Surrogate-model predictions

surrogate r2SCAN+rVV10 gives orthorhombic PdGe(011) grown on orthorhombic PbZrO3(011) (remark: this method failed a lab check: work of separation) a W_sep of 1.16 J/m^2.